Surrogate-model predictions

Compound	Symmetry	System	Method	Remark	Result
cubic yttrium sesquioxide	-	carbon–lithium defect pair (C_O–Li_Y)	estimated HSE	shallow levels aren't counted	(4+/2+) charge transition level below the CBM 3.31 eV
hafnium(IV) oxide	Pca21	calcium–nickel defect pair (Ca_Hf–Ni_i)	surrogate HSE	shallow levels aren't counted	(0/-) charge transition level below the CBM 3.28 eV
4H-carborundum	-	calcium–magnesium defect pair (Ca_C–Mg_Si)	ML-estimated HSE	shallow levels aren't counted	(+/0) charge transition level below the CBM 2.15 eV
alpha-Al2O3	R-3c	P on O's site next to interstitial C	ML-estimated HSE	shallow levels aren't counted	(0/-) charge transition level below the CBM 3.38 eV
hexagonal lanthanum sesquioxide	P-3m1	magnesium–silicon defect pair (Mg_La–Si_La)	estimated HSE	shallow levels aren't counted	(2+/0) charge transition level below the CBM 4.48 eV
wurtzite aluminium nitride	P63mc	gallium–sodium defect pair (Ga_Al–Na_Al)	surrogate HSE	shallow levels aren't counted	(+/0) charge transition level below the CBM 5.12 eV
hafnium zirconate	Pc	tellurium–zinc defect pair (Te_O–Zn_Hf), chemically ordered alloy	ML-HSE	shallow levels aren't counted	(0/2-) charge transition level below the CBM 3.05 eV
diamond cubic elemental silicon	Fd-3m	vacancy–nickel defect pair (Va_Si–Ni_i)	estimated HSE	shallow levels aren't counted	(0/-) charge transition level below the CBM 0.57 eV
anatase (titanium(IV) oxide)	-	arsenic–sulfur defect pair (As_Ti–S_O)	ML-HSE	shallow levels aren't counted	(7+/5+) charge transition level below the CBM 2.05 eV